Machine-learning estimates, not calculations

Calculations on interstitial copper beside germanium at an aluminum site in α-Al2O3 with ML-predicted HSE06 yield a pair binding energy at total charge +2 of -0.26 eV.
Calculations on a vacancy of Ge next to interstitial Co in Ge-I with ML-estimated HSE06 yield a pair binding energy (v_Ge(-4) + Co_i(+1) → v_Ge–Co_i(-3)) of 1.73 eV.
With estimated HSE06, we obtain for interstitial N paired with the Li interstitial at nearest-neighbour distance in rutile (TiO2) a charge-conserving binding energy for Li_i(+1) + N_i(-1) → Li_i–N_i(0) of 0.25 eV.
Calculations on a nearest-neighbor pair of a Cu interstitial and Zn on the La site in hexagonal La2O3 (P-3m1) with estimated HSE06 yield a stabilization energy of the pair in Zn_La(-1) + Cu_i(-1) → Zn_La–Cu_i(-2) of 0.94 eV.
Calculations on Be replacing an In atom paired with F substituting for O in bixbyite In2O3 with ML-predicted HSE06 yield a binding energy of the neutral pair of 2.36 eV.
Calculations on Re occupying one Sn site and a vacant O site on neighbouring sites in rutile SnO2 (P42/mnm) with ML-estimated HSE06 yield a binding energy at E_F = mid-gap of -1.36 eV.
With estimated HSE06, we obtain for interstitial hydrogen next to a N_i interstitial in monoclinic Ga2O3 a Fermi-level-dependent binding energy at mid-gap of 0.45 eV.
With ML-estimated HSE06, we obtain for a complex of In in place of one P atom and a C interstitial in zinc-blende InP a binding energy (Fermi level at the conduction band's bottom) of 0.79 eV.
With ML-HSE06, we obtain for a nearest-neighbor pair of a F_i interstitial and a Cl atom at an interstitial site in C (Fd-3m) a binding energy at E_F = the valence band's top of 2.46 eV.
Calculations on Si at a site normally held by In and the V_Zn defect side by side in InGaZnO4 (P2/m) (an ordered alloy) with ML-HSE06 yield a binding energy (positive if they attract) (between neutral defects) of 2.54 eV.
Calculations on C on As's site next to Y on Ga's site in zinc-blende GaAs with ML-predicted HSE06 yield a Fermi-level-dependent binding energy at the valence band's top of 0.31 eV.
With surrogate HSE06, we obtain for a nearest-neighbor pair of substitutional sodium on the germanium sublattice and carbon substituting for oxygen in rutile GeO2 (P42/mnm) a binding energy evaluated at the valence band's top of 4.81 eV.
Calculations on Se at a N site beside a P_B substitution in bulk hexagonal BN with ML-estimated HSE06 yield a charge-conserving binding energy for P_B(-1) + Se_N(0) → P_B–Se_N(-1) of 3.58 eV.
With surrogate HSE06, we obtain for the nearest-neighbour pair of one C atom in place of a host O atom and the S-on-O substitution in wurtzite ZnO (P63mc) a binding energy (positive if they attract) (between neutral defects) of 0.44 eV.
Calculations on the nearest-neighbour configuration of the Hf-on-Y substitution and the Zn_Y substitutional defect in cubic Y2O3 with ML-estimated HSE06 yield a charge-conserving binding energy for Hf_Y(0) + Zn_Y(-3) → Hf_Y–Zn_Y(-3) of 0.48 eV.
With ML-HSE06, we obtain for the Y_Si substitutional defect adjacent to a single Cr interstitial in α-quartz SiO2 a charge-conserving binding energy for Y_Si(-1) + Cr_i(+1) → Y_Si–Cr_i(0) of 1.67 eV.
With estimated HSE06, we obtain for the Ba_W-Nb_W pair in tungstenite (WS2) (P63/mmc) a binding energy (positive if they attract) (Ba_W(-1) + Nb_W(-1) → Ba_W–Nb_W(-2)) of -0.22 eV.
With ML-HSE06, we obtain for a nearest-neighbor pair of Mn on the Hf site and a Ba_Hf substitution in baddeleyite-type HfO2 a complex binding energy for total charge -2 of 0.76 eV.
Calculations on Zn at a site normally held by Zr with Nb at a site normally held by Zr as its nearest neighbour in monoclinic ZrO2 with surrogate HSE06 yield a binding energy evaluated at mid-gap of 0.63 eV.
Calculations on Hf on Ga's site next to O on N's site in wurtzite GaN with ML-predicted HSE06 yield a defect-pair binding energy for Hf_Ga(+1) + O_N(+1) + 2 e⁻ → Hf_Ga–O_N(0) of -0.25 eV.
Calculations on a complex of a Cu_Si substitution and nickel replacing a silicon atom in zircon, ZrSiO4 with ML-estimated HSE06 yield a binding energy for E_F pinned at mid-gap of -0.33 eV.
Calculations on Ti on the Si sublattice directly beside substitutional Li on the Si site in beta-Si3N4 (P63/m) with ML-HSE06 yield a binding energy associated with Li_Si(-2) + Ti_Si(0) → Li_Si–Ti_Si(-2) of 0.38 eV.
Calculations on C at a Si site paired with Pd replacing a Si atom in 3C-SiC with ML-estimated HSE06 yield a binding energy for E_F pinned at the valence band's top of 0.46 eV.
With surrogate HSE06, we obtain for a complex of the Ni interstitial and the Sn_Al substitutional defect at nearest-neighbour separation in w-AlN a charge-conserving binding energy for Sn_Al(+1) + Ni_i(0) → Sn_Al–Ni_i(+1) of 0.28 eV.